Rough figures, taken from calculations and perturbed at random

Within approximate hybrid DFT (HSE06), the complex formed by Ba incorporated on the Hf sublattice and Ta incorporated on the Hf sublattice (Ba(Hf)–Ta(Hf)) in monoclinic HfO2 [#14] (remark: the host may rearrange around Ba_Hf–Ta_Hf(+2); a lower state of Ba_Hf–Ta_Hf(+2) may be missing; the host may rearrange around Ba_Hf(+1); a lower state of Ba_Hf(+1) may be missing) is found to have a binding energy (positive if they attract) (Ba_Hf(+1) + Ta_Hf(+1) → Ba_Hf–Ta_Hf(+2)) of 0.03 eV.